According to ML-r2SCAN meta-GGA, the dicalcium nitride–AlGaAs2 (001) interface has an interface energy of -0.61 J/m².
According to ML-r2SCAN meta-GGA, the Hf2Ni–zinc sulfide (001) interface has an interface energy of -0.35 J/m².
According to ML-r2SCAN meta-GGA, the TaSn2–boron arsenide (001) interface has an interface energy of 0.95 J/m².
At the ML-r2SCAN meta-GGA level, the HfRu–AlGaN2 (000-1) interface shows an interface energy of 1.53 J/m².
At the ML-r2SCAN meta-GGA level, the Ti5Te4–CdZnTe2 (001) interface shows an interface energy of 0.22 J/m².
According to ML-r2SCAN meta-GGA, the TaMoN–InGaP2 (110) interface has an interface energy of 0.52 J/m².
At the ML-r2SCAN meta-GGA level, the Ni2In3–boron arsenide (001) interface shows an interface energy of 0.88 J/m².
According to ML-r2SCAN meta-GGA, the scandium monogermanide–aluminum antimonide (110) interface has an interface energy of 0.50 J/m².
According to ML-r2SCAN meta-GGA, the ScAg–SiGe (100) interface has an interface energy of -0.64 J/m².
According to ML-r2SCAN meta-GGA, the VCoSi–InAlAs2 (110) interface has an interface energy of 1.80 J/m².
At the ML-r2SCAN meta-GGA level, the Ni3Ge–β-Ga2O3 (-201) interface shows an interface energy of 1.71 J/m².
At the ML-r2SCAN meta-GGA level, the MgLa–O-terminated diamond (111) interface shows an interface energy of -6.15 J/m².
According to ML-r2SCAN meta-GGA, the LaRu2–α-Ga2O3 (11-20) interface has an interface energy of -3.47 J/m².
At the ML-r2SCAN meta-GGA level, Re3B on GaAs(110) shows an interface energy of 1.89 J/m².
According to ML-r2SCAN meta-GGA, the VRh–indium phosphide (100) interface has an interface energy of -0.07 J/m².
According to ML-r2SCAN meta-GGA, TiPdGe on Ge(001) has an interface energy of 0.97 J/m².